Approximate values: calculated results with some random noise added.

The interfacial segregation energy (Ge bulk reference) for an interfacial Se_Ge or Se_Si defect in the Ge/Si(111) heterostructure (sheet concentration of 1.95×10¹⁴ atoms/cm²), according to approximate r2SCAN meta-GGA, is -0.1 eV.
Within the approximate r2SCAN meta-GGA approximation, the lowest energy found at a separation of 4.5 Å relative to the nearest-neighbor pair (charge state +1) for a carbon–fluorine defect pair (C_N–F_N) in wurtzite GaN (No. 186) takes the value about 0.4 eV.
With exchange and correlation described by approximate r²SCAN+rVV10 with HSE06 band edges, the electron injection barrier for a film of Ta2AlC (0001) on c-BN (110) (remark: this method failed a lab check: a barrier's change between two metals on one substrate) is about 2.89 eV.
We report the approximate r²SCAN+rVV10 with HSE06 band edges valence band step from the top layer to the bottom layer for CH on In2Se3-tet (remark: this method failed a lab check: barrier for holes) as about 0.11 eV.
The short answer is that the approximate dielectric-dependent hybrid + SOC valence band step from the second layer to the first layer for the β-Ga1.25Al0.75O3–β-Al1.5In0.25Ga0.25O3 heterointerface, strained to β-Al0.75Ga1.25O3 (010) (remark: this method failed a lab check: barrier for holes) is about 0.2 eV.
Approximate HSE06 + SOC conduction band step from the first layer to the second layer for the Si0.75Ge0.21875Sn0.03125–Si heterointerface, strained to Si (001): about 0.19 eV.
Note on bromine interstitial migration in rock-salt MgO (No. 225, singly positive) (remark: The lowest form's or the saddle's largest moves, in the smaller cell and then in HSE06, add up to over 0.8 Å, so HSE06's value is less sure): 3D migration energy barrier E_m with approximate HSE06 hybrid DFT is about 2.10 eV.
Approximate HSE06 hybrid DFT (1+/1−) defect level above the top of the valence band for a fluorine–fluorine defect pair (F_i–F_i) in alpha-GaN (remark: the host may rearrange around F_i–F_i(+1)): 1.18 eV.
With approximate HSE06 + SOC, the conduction band step from the first layer to the second layer for the In0.125Al0.6875Ga0.1875Sb–AlSb0.625As0.375 heterointerface, strained to GaSb (110) is about -0.5 eV.
For a sulfur–zinc defect pair (S_O–Zn_Ga) in beta-Ga2O3 (No. 12) (remark: S_O–Zn_Ga(+5) can rearrange into a lower defect; S_O–Zn_Ga(+5) has rearranged away from the named sites; S_O–Zn_Ga(+5) may not be converged; the host may rearrange around S_O–Zn_Ga(+5)), the metastable (5+/4+) defect level below the bottom of the conduction band at the approximate HSE06 hybrid DFT level of theory is about 1.96 eV.
The value we adopt for the approximate r2SCAN meta-GGA (0/1−) defect level above the top of the valence band of a gallium–magnesium defect pair (Ga_As–Mg_Ga) in zinc-blende GaAs (No. 216) is about 0.12 eV.
For the 3D migration energy barrier E_m of bromine interstitial migration in diamond-cubic C (No. 227, singly positive), approximate HSE06 hybrid DFT yields 5.79 eV.
Evaluating the E_m (along [0 0 1] and possibly other directions) for vacancy-assisted diffusion of substitutional carbon on nitrogen sites in β-Si3N4 (No. 176, net charge 0) (remark: In r2SCAN a form with the empty site further from the guest, or the host further rearranged, lies up to 0.4 eV below the lowest compact form; The program warned of excitonic_instability at the lowest form or on the highest hop, so an electronic state may not be the lowest; At the highest saddle the closed shell isn't the lowest electronic state) with approximate HSE06 hybrid DFT gives 5.10 eV.
[approximate HSE06 hybrid DFT] The binding energy E_b (energy cost of separating the pair) for neutral pair from neutral constituents for an indium–nitrogen defect pair (In_Si–N_Si) in c-Si is about 2.08 eV.
